ML estimates.

1. monoclinic Pd₈Ge₂P in C2/m: ML-r²SCAN+rVV10 density of states at the Fermi level 0.318 per eV per atom
2. monoclinic Cs₆U₃V₂Br₈Cl₁₉ in C2/c: ML-r²SCAN+U shifted to the HSE06 gap predicted absorption onset relative to the band gap 0.188 eV
3. NaAlS2 in I4/mcm, (110) surface: ML-r²SCAN+rVV10 predicted band gap at the surface 3.49 eV
4. ScPdAg2 in Cmcm: ML-r²SCAN first (lowest) plasmon energy 9.4 eV
5. silicocarnotite-type Ca₃Y₂Si₃O₁₂, at a temperature of 300 K: ML-r²SCAN median phonon MFP for thermal transport 28.8 nm
6. Rb2CsIrF6 in I4/m: ML-r²SCAN density-of-states mass of conduction electrons 6.8 m_e
7. monoclinic CsYTi₂O₆ in C2/c: ML-r²SCAN shifted to the HSE06 gap real refractive index (589 nm) 1.88
8. Rb3CoS3 in P63/m: ML-r²SCAN+U effective electron mass in the c direction 6.0 m_e
9. Na4Sr3Ge2N6 in C2/m, at 300 K: ML-r²SCAN lattice heat diffusivity 0.93 mm²/s
10. cubic BeY₃N in Pm3̄m: ML-r²SCAN+rVV10 daylight transmittance of a 10 nm film 32.2 %
11. monoclinic GaNbO₄ in C2/m: ML-r²SCAN maximum ω_LO(Γ) 1006 1/cm
12. NbCo12 in Fm-3m: ML-r²SCAN interband contribution to ε_2 at 1 eV 54.9